Surrogate-model predictions

* rutile SnO2 (space group P42/mnm), S on O's site next to interstitial H: estimated DFT-HSE06 complex binding energy (E$_{F}$ at midgap, energy cost of separating the pair) 0.16 eV
* zinc-blende BAs, complex of an interstitial N atom and an In-for-B substitution ($\mathrm{N_{i}}$–$\mathrm{In_{B}}$): estimated DFT-HSE06 (remark: shallow levels aren't counted) trap level E$_{t}$ − E$_{v}$ (0/-1) 0.71 eV
* diamond-cubic Ge (space group Fd$\bar{3}$m, #227), complex of a substitutional Te atom and a substitutional C atom ($\mathrm{Te_{Ge}}$–$\mathrm{C_{Ge}}$): ML-predicted DFT-HSE06 (remark: shallow levels aren't counted) trap level E$_{t}$ − E$_{v}$ (+2/+1) 0.37 eV
* 2H-AlN, complex of an interstitial Mn atom and an interstitial Li atom ($\mathrm{Mn_{i}}$–$\mathrm{Li_{i}}$): ML-estimated DFT-HSE06 complex binding energy (neutral defects, energy cost of separating the pair) 1.19 eV
* 2H-WS2 (space group P63/mmc), As on W's site next to As on W's site: ML-DFT-HSE06 (remark: shallow levels aren't counted) trap level E$_{t}$ − E$_{v}$ (0/-1) 0.32 eV
* anatase (TiO$_{2}$), complex of an Y-for-Ti substitution and a W-for-Ti substitution ($\mathrm{Y_{Ti}}$–$\mathrm{W_{Ti}}$): ML-estimated DFT-HSE06 (remark: shallow levels aren't counted) trap level E$_{t}$ − E$_{v}$ (0/-1) 3.64 eV
* Ga2O3 (space group C2/m), Re migration by the interstitial mechanism, β-phase, charge +4: ML-predicted DFT-r2SCAN migration barrier 1.73 eV
* rhombohedral LaAlO3 (space group R-3c), B on La's site next to Cd on Al's site: estimated DFT-HSE06 (remark: shallow levels aren't counted) trap level E$_{t}$ − E$_{v}$ (+2/+1) 0.38 eV
* rutile GeO$_{2}$, complex of an interstitial K atom and a B-for-Ge substitution ($\mathrm{K_{i}}$–$\mathrm{B_{Ge}}$): surrogate DFT-HSE06 (remark: shallow levels aren't counted) trap level E$_{t}$ − E$_{v}$ (+1/0) 0.37 eV
* wurtzite ZnO, vacancy-mediated Ge diffusion on the Zn sublattice, q = 0: ML-estimated DFT-r2SCAN migration barrier 1.69 eV
* 4H-SiC (space group P63mc), K on C's site next to interstitial vanadium (V, which isn't a vacancy): ML-estimated DFT-HSE06 complex binding energy (E$_{F}$ at midgap, energy cost of separating the pair) 3.12 eV
* wurtzite GaN (space group P63mc), B on Ga's site next to Hf on Ga's site: estimated DFT-HSE06 complex binding energy (neutral defects, energy cost of separating the pair) 0.16 eV
* bixbyite In2O3 (space group Ia-3), Al on In's site next to Ga on O's site: ML-estimated DFT-HSE06 complex binding energy (neutral defects, energy cost of separating the pair) 0.73 eV
* cubic Sc$_{2}$O$_{3}$, complex of a S-for-O substitution and an Al-for-Sc substitution ($\mathrm{S_{O}}$–$\mathrm{Al_{Sc}}$): ML-DFT-HSE06 complex binding energy (($\mathrm{Al_{Sc}}$-$\mathrm{S_{O}}$)$^{+2}$ formed from $\mathrm{Al_{Sc}}^{0}$ + $\mathrm{S_{O}}^{+2}$, energy cost of separating the pair) 1.14 eV
* c-BN, complex of a Si-for-B substitution and a Ga-for-B substitution ($\mathrm{Si_{B}}$–$\mathrm{Ga_{B}}$): estimated DFT-HSE06 (remark: shallow levels aren't counted) trap level E$_{t}$ − E$_{v}$ (0/-1) 5.33 eV
* ordered crystalline ZnGaInO$_{4}$, $\mathrm{P_{i}}$ diffusion, q = +1: ML-estimated DFT-r2SCAN migration barrier 1.11 eV
* zinc-blende InP (space group F-43m), Ag on In's site next to Nb on In's site: ML-estimated DFT-HSE06 complex binding energy (neutral defects, energy cost of separating the pair) 2.21 eV
* ceria (CeO2) (space group Fm-3m), Lu on Ce's site next to O on Ce's site: estimated DFT-HSE06 complex binding energy (($\mathrm{Lu_{Ce}}$-$\mathrm{O_{Ce}}$)$^{-5}$ formed from $\mathrm{Lu_{Ce}}^{-1}$ + $\mathrm{O_{Ce}}^{-4}$, energy cost of separating the pair) -0.05 eV
* zinc-blende GaAs, $\mathrm{Sn_{i}}$ diffusion, q = +4: ML-estimated DFT-HSE06 migration barrier 2.1 eV
* Al2O3 (space group R-3c), P migration by the vacancy mechanism, corundum, on Al's site, paired with a vacancy of Al, charge -1: ML-DFT-HSE06 migration barrier 2.72 eV
* HfZrO4 (space group Pc), C on O's site next to Fe on Zr's site, an ordered alloy: ML-estimated DFT-HSE06 complex binding energy (($\mathrm{C_{O}}$-$\mathrm{Fe_{Zr}}$)$^{-4}$ formed from $\mathrm{C_{O}}^{-2}$ + $\mathrm{Fe_{Zr}}^{-2}$, energy cost of separating the pair) -0.47 eV
* HfSiO$_{4}$ (space group I4$_{1}$/amd, #141), complex of an interstitial H atom and a Cl-for-O substitution ($\mathrm{H_{i}}$–$\mathrm{Cl_{O}}$): ML-predicted DFT-HSE06 (remark: shallow levels aren't counted) trap depth E$_{c}$ − E$_{t}$ (0/-2) 0.74 eV
* B1 MgO, complex of a Sc-for-Mg substitution and a P-for-Mg substitution ($\mathrm{Sc_{Mg}}$–$\mathrm{P_{Mg}}$): surrogate DFT-HSE06 complex binding energy (E$_{F}$ at midgap, energy cost of separating the pair) -0.07 eV
* zinc-blende ZnTe, vacancy-mediated Fe diffusion on the Zn sublattice, q = -3: surrogate DFT-r2SCAN migration barrier 1.22 eV
* bixbyite Y$_{2}$O$_{3}$, vacancy-mediated Zn diffusion on the Y sublattice, q = -3: surrogate DFT-HSE06 migration barrier 2.51 eV
* monoclinic HfO$_{2}$ (space group P2$_{1}$/c, #14), complex of an I-for-O substitution and a Ba-for-Hf substitution ($\mathrm{I_{O}}$–$\mathrm{Ba_{Hf}}$): ML-estimated DFT-HSE06 (remark: shallow levels aren't counted) trap depth E$_{c}$ − E$_{t}$ (-1/-3) 0.31 eV
* C (space group Fd$\bar{3}$m, #227), complex of an interstitial Cu atom and a substitutional Au atom ($\mathrm{Cu_{i}}$–$\mathrm{Au_{C}}$): ML-estimated DFT-HSE06 complex binding energy (($\mathrm{Au_{C}}$-$\mathrm{Cu_{i}}$)$^{+1}$ formed from $\mathrm{Au_{C}}^{0}$ + $\mathrm{Cu_{i}}^{+1}$, energy cost of separating the pair) 1.96 eV
* WC-type TaN, vacancy-mediated Li diffusion on the Ta sublattice: ML-predicted DFT-r2SCAN migration barrier 2.92 eV
* cubic AlAs, complex of an interstitial N atom and an Al interstitial ($\mathrm{N_{i}}$–$\mathrm{Al_{i}}$): ML-DFT-HSE06 complex binding energy (E$_{F}$ at the CBM, energy cost of separating the pair) 1.48 eV
* Rh (space group Fm-3m), Ga migration by the vacancy mechanism, fcc, on Rh's site, paired with a vacancy of Rh: surrogate DFT-r2SCAN migration barrier 1.74 eV
* hexagonal La$_{2}$O$_{3}$, complex of a Mn-for-La substitution and a La-on-O antisite defect ($\mathrm{Mn_{La}}$–$\mathrm{La_{O}}$): estimated DFT-HSE06 (remark: shallow levels aren't counted) trap level E$_{t}$ − E$_{v}$ (0/-1) 3.66 eV
* fcc Pt, vacancy-mediated I diffusion on the Pt sublattice: surrogate DFT-r2SCAN migration barrier 1.3 eV